ML-r2SCAN+rVV10 gives non-crystalline As$_{11}$Ca$_{27}$S$_{49}$Te$_{13}$ (remark: a learned potential made the glass) a density of 3.52 g/cm³.

ML-r2SCAN+rVV10 predicts that amorphous Si45P39Ti9Ta7 oxide (remark: a learned potential made the glass) has a density of 2.82 g/cm³.

ML-r2SCAN+rVV10 gives non-crystalline Se$_{44}$Ta$_{41}$Te$_{15}$ (remark: a learned potential made the glass) a density of 8.85 g/cm³.

ML-r2SCAN+rVV10 predicts that amorphous Sb34Ge20Se27Te19 (remark: a learned potential made the glass) has a density of 5.45 g/cm³.